# Predictions of a model fitted to DFT for real and hypothetical materials

FrNaCdTe2 (No. 119); ML-r²SCAN+rVV10; m_e*: 0.18 m₀
UV3O10 (No. 2); ML-r²SCAN+U; m_e*: 3 m₀